Output of a DFT surrogate for materials that may not exist:

| Crystal | Symmetry | Functional | Bandgap calculated with spin–orbit coupling (SOC) [eV] |
|---|---|---|---|
| WAg2Te4 | I-42m, tetragonal | ML-HSE06 | 0.92 |
| PtRh5Ni6 | Immm, orthorhombic | ML-r²SCAN | 0.00 |
| CaTlAsF6 | P312, trigonal | ML-HSE06 | 5.24 |
| Cu2Au3Y | Pmc2_1, orthorhombic | ML-r²SCAN | 0.00 |